Machine-learning estimates, not calculations

compound & symmetry & case & functional & result \\
\hline
HfO2 & Pca21 & Te_O substitution next to W on the Hf site & surrogate HSE06 & fixed-charge binding energy for Te_O(0) + W_Hf(-2) → Te_O–W_Hf(-2) 1.49 eV \\
rhombohedral perovskite LaAlO3 & - & scandium atom occupying a lanthanum site next to a Sn_Al substitution & ML-predicted HSE06 & Fermi-level-dependent binding energy at the conduction band's bottom 0.31 eV \\
CuAu-I ordered InGaAs2 & - & one Hf atom in place of a host Ga atom immediately neighbouring Ti substituting for In, an ordered alloy & surrogate HSE06 & binding energy (positive if they attract) (between neutral defects) -0.22 eV \\
α-quartz GeO2 & P3121 & missing Ge atom beside substitutional Ti on the Ge sublattice & surrogate HSE06 & charge-neutral pair binding energy 1.07 eV \\
anatase TiO2 & I41/amd & La atom occupying a Ti site paired with Sc substituting for Ti & estimated HSE06 & stabilization energy of the pair in La_Ti(+1) + Sc_Ti(-1) → La_Ti–Sc_Ti(0) 0.42 eV \\
monoclinic ZrO2 & - & complex of In substituting for Zr and P replacing an O atom & ML-predicted HSE06 & binding energy of the +6 complex 1.9 eV \\
bulk 2H-WSe2 & - & C on the W site next to a Mn interstitial & surrogate HSE06 & E_B (neutral) 2.85 eV \\
zinc-blende GaAs & - & Sr on the Ga sublattice and Zn at a site normally held by Ga side by side & ML-HSE06 & binding energy of the complex formed via Sr_Ga(-1) + Zn_Ga(-1) → Sr_Ga–Zn_Ga(-2) -0.23 eV \\